Within ML-r2SCAN, tetragonal Mg5Zn2Hg3S10 in P4mm is found to have a shear modulus of 20 GPa.
tetragonal Y2NiFe3Ga4 in P4/n was studied in ML-r2SCAN, where its shear modulus equals 39 GPa.